Output of a DFT surrogate for materials that may not exist (not first-principles results):

[ML-r²SCAN+rVV10] Ti6CuSe5S11 (C2), neutral S vacancy, S-rich: ΔE_f = 0.43 eV
[ML-r²SCAN+rVV10 with HSE06 band edges] Pm-3m BaSnO3(100) on F-43m AlAs(110): valence-band offset (BaSnO₃ minus AlAs) = -2.32 eV
[ML-r2SCAN] LaB2 (R-3m): orientation-averaged linear expansion coefficient α(300 K) = 7.7 10⁻⁶/K
[ML-r2SCAN] Os2RuSe4O2 (P42/mnm), (102) surface: specific surface energy = 1.13 J/m2
[ML-r²SCAN with HSE06 band edges] CuSbS₂ (Pnma), P replacing S, in the growth that favours it most (remark: further charges may be stable): formation energy (E_F = E_g/2) = 0.68 eV
[ML-r²SCAN with hybrid band edges] film of a-B₀.₇Dy₀.₃O₁.₅ on 4H-SiC (remark: a learned potential made the glass; this method failed a lab check; 4f levels left out): conduction-band offset (B₀.₇Dy₀.₃O₁.₅ minus 4H-SiC) = 2.05 eV
[ML-HSE06] SiAsS (P4/mnc): estimated bandgap energy = 2.55 eV
[ML-r2SCAN] intermetallic LaW₂Ti₃(010) surface (Cmcm): O adsorption energy (r2SCAN) = -3.27 eV
[ML-r2SCAN] Mo₃Pb/a-ZrO₂ (remark: a learned potential made the glass; this method failed a lab check): EWF = 4.22 eV
[ML-r2SCAN] intermetallic NbIn₉Cu₂ (P4/mmm), Cu and Nb on each other's sites, charge: 0: formation energy of a close antisite pair = 0.55 eV
[an ML model of a dielectric-dependent hybrid + SOC] Ba0.5Pb0.5Zr0.5Ge0.5O3/Ca0.5Pb0.5SnO3 on LaAlO3(001) (remark: this method failed a lab check): valence-band offset (Ba₀.₅Pb₀.₅Zr₀.₅Ge₀.₅O₃ minus Ca₀.₅Pb₀.₅SnO₃) = -0.25 eV
[ML-r²SCAN+rVV10] monolayer WSi₂N₄ contacted by Sc(0001): unrelaxed work of adhesion = 0.76 J/m2
[ML-r²SCAN+rVV10] barium aluminum lead hydride (BaAlPbH) (P3m1): electron effective mass = 0.187 m₀
[ML-r²SCAN+rVV10] sodium strontium boride (NaSrB₂) (I4/mmm), (001) slab: work function Φ = 3.22 eV
[ML-r2SCAN] LaTl(SeO₄)₂ (P1̄): electron effective mass = 1.01 m₀
[ML-r²SCAN+rVV10] MgCl2·2H2O (C2/m), (11-2) surface: specific surface energy = 0.30 J/m2